# Output of a DFT surrogate for known or invented materials

crystalline MoAlN2 deposited on amorphous ZrO2 | ML-DFT-r2SCAN (remark: a learned potential made the glass) | work of separation with slabs frozen at the interface geometry 2.81 J/m²
Mo5Ni (02-21) (P-3m1) | ML-r2SCAN+rVV10 | work function Φ 4.25 eV
AgGa4S7 (Pmn21) | ML-r2SCAN+rVV10 | predicted electronic band gap 0.00 eV
Bi3Mo2SbO12 (P1) | ML-r2SCAN+rVV10 | ΔEf -1.78 eV per atom
film of Hf(0001) on KNbO3(010) | ML-r2SCAN+rVV10 with HSE06 band edges (remark: this method failed a lab check) | electron Schottky barrier -0.18 eV
Ca6Pd2O (100) (P21/c) | ML-DFT-r2SCAN | work function Φ 2.69 eV
1T-TaSe2/monolayer GeS junction | ML-r2SCAN+rVV10 with HSE06 band edges (remark: this method failed a lab check) | electron Schottky barrier 1.81 eV
TiBr·2H2O (P21/c) | ML-r2SCAN and r2SCAN+rVV10 | electronic contribution to the dielectric constant 3.14
Sr3CoTa2O9 (P-3m1) | ML-r2SCAN+U | effective mass of electrons 1.03 m0
BaCu2O2(001)/CuGaO2(01-12) stack | ML-r2SCAN+rVV10 (remark: this method failed a lab check) | separation work 1.25 J/m²
ScGa3C3 (11-23) (P63/mmc) | ML-DFT-r2SCAN | IP 4.22 eV
Si1−xGex (x = 0.6875)/Si1−xGex (x = 0.53125) heterostructure, coherently strained to (001)-oriented Si0.5Ge0.5 | ML-HSE06+SOC (remark: this method failed a lab check) | conduction band discontinuity ΔEc (positive if higher in Si0.46875Ge0.53125) -0.10 eV
K2Nd5Tl3Te10 (R-3m) | ML-DFT-HSE06 | electronic contribution to the dielectric constant 7.67
largely disordered Ru3Hf deposited on amorphous ZrO2, with 7 O/nm² at the interface | ML-DFT-r2SCAN (remark: a learned potential made the glass) | work of separation with slabs frozen at the interface geometry 3.88 J/m²
GaAs/Hg0.5625Mg0.4375S on GaAs(110) | ML-HSE06+SOC (remark: this method failed a lab check) | conduction band discontinuity ΔEc (positive if higher in Hg0.5625Mg0.4375S) -0.69 eV
crystalline SnAl deposited on amorphous HfO2 | ML-DFT-r2SCAN (remark: a learned potential made the glass; this method failed a lab check) | eWF 3.64 eV
film of RhSi(110) on ZnSnP2(110) | ML-r2SCAN+rVV10 with HSE06 band edges (remark: this method failed a lab check) | electron Schottky barrier 0.86 eV
AuMo deposited on amorphous HfO2, with 2 O/nm² at the interface | ML-DFT-r2SCAN (remark: a learned potential made the glass; this method failed a lab check) | eWF 4.71 eV
ordered Cd0.5Zn0.5Se (R3m) | ML-r2SCAN+rVV10 | predicted electronic band gap 1.19 eV
Hf6Ag3Ga (P21/m) | ML-DFT-r2SCAN | Drude plasma energy ħΩ_p 2.25 eV
ScTc3Sb8Pd (120) (P4/m) | ML-DFT-r2SCAN | work function Φ 4.50 eV
La3CuGeO7 (P63), V_{Ge} | ML-r2SCAN+rVV10 with HSE06 band edges (remark: further charges may be stable) | (1+/0) level relative to the valence band maximum 0.84 eV
Mn2InNiF12 (P-1) | ML-r2SCAN+U | predicted electronic band gap 1.18 eV
LaTaO4 (C2/c), temperature: 300 K | ML-DFT-r2SCAN | phonon thermal conductivity of the isotopically pure crystal 3.5 W/mK
Rh, isolated Ru solute atom | ML-DFT-r2SCAN | solution energy relative to the elemental solute 0.11 eV
Sc6PSe2S3 (C2/m) | ML-DFT-HSE06 | predicted electronic band gap 0.00 eV
melt-quenched amorphous 48.1In2O3–28.1ZnO–23.7ZrO2 (mol%) | ML-r2SCAN+rVV10 (remark: a learned potential made the glass) | ρ 6.43 g/cm³
melt-quenched amorphous Sb29S71 | an ML model of a learned potential | ρ 3.61 g/cm³
Fm-3m Ag(111) on R-3 Zn2SiO4(12-3-1), fit 2 | ML-r2SCAN+rVV10 with HSE06 band edges (remark: this method failed a lab check) | electron Schottky barrier 1.91 eV
ScTa6Ge (Pmmm) | ML-DFT-r2SCAN | shear modulus 62 GPa
β-(InxGa1−x)2O3 (x = 0.25)/β-Ga2O3 heterostructure, coherently strained to (−201)-oriented β-Al0.75In0.5Ga0.75O3 | an ML model of a dielectric-dependent hybrid+SOC (remark: this method failed a lab check) | valence band discontinuity ΔEv (positive if higher in β-In0.5Ga1.5O3) 0.20 eV
BaMg2Sb2(10-11) deposited on Cu2CdSiS4(010) | ML-r2SCAN+rVV10 with HSE06 band edges | valence band discontinuity ΔEv (positive if higher in BaMg2Sb2) 1.61 eV